{"compound": "CsCuO (110) (Cmcm)/Rb₂S (110) (Fm3̄m) junction", "method": "ML-r²SCAN+rVV10 with HSE06 band edges", "VBM of CsCuO relative to Rb₂S [eV]": 0.73}
{"compound": "La₂SiO₅ (101̄) (P2₁/c)/SrSb₂O₆ (112̄0) (P3̄1m) junction", "method": "ML-r²SCAN+rVV10 with HSE06 band edges", "VBM of La₂SiO₅ relative to SrSb₂O₆ [eV]": 1.01}